Approximate values: calculated results with some random noise added.

Q: What is the approximate r2SCAN trap level Et − Ev (0/-2) for a defect pair of an O self-interstitial and Al at the Y position (O_i–Al_Y) in cubic yttrium oxide (Ia-3)? A: about 1.3 eV.
The approximate r2SCAN interface segregation energy with respect to a bulk-like site in In0.5Ga0.5P for Cd in place of Ga or In at the interface of In0.5Ga0.5P on GaAs(001) (1.56×10¹⁴ per cm²) is -0.2 eV.
Evaluating the metastable trap level Et − Ev (+1/0) for a defect pair of a Ti vacancy and La at the Sr position (VTi–LaSr) in antiferrodistortive strontium titanate (remark: sensitive to the host's soft mode; the perfect host can distort, which the reference lacks; the host may rearrange around La_Sr–v_Ti(+1); the host may rearrange around La_Sr–v_Ti(0); La_Sr–v_Ti can rearrange into a lower defect) with approximate HSE06 gives 1.00 eV.
[approximate HSE06] The pairing energy ((C_O–Sc_Zr)⁺⁵ from C_O⁺⁶ + Sc_Zr⁻¹, > 0 is attractive) for a defect pair of Sc at the Zr position and C at the O position (ScZr–CO) in monoclinic zirconia (P21/c) (remark: C_O(+6) may not be converged) is about 1.52 eV.
In the approximate r²SCAN+rVV10 with HSE06 band edges description of the SnSe/MoS2 vdW heterojunction (remark: this method failed a lab check: barrier for holes), the VBO (bottom layer − the top layer) is -1.2 eV.
The approximate HSE06 prediction for the pairing energy (neutral defects, > 0 is attractive) of a defect pair of Si at the Hf position and C at the O position (SiHf–CO) in HZO (HfZrO4) (Pc, an ordered alloy) is about 1.9 eV.
Q: What is the approximate HSE06 (VASP, unrelaxed) change in n-type Schottky barrier height for an amorphous Ti0.50(Si,Ge)0.50 contact on Si0.5Ge0.5 (sample 2) with Ga in place of the plane-2 Si atom at site 2 (adjacent to 1 Ti, 2 Ge and 2 Si)? A: 0.45 eV.
Within the approximate r2SCAN approximation, the Em (3D) for diffusion of the Ni_Zn-V_Zn complex in zincblende zinc sulfide (charge state -2, unpaired electrons: 2) takes the value about 1.17 eV.
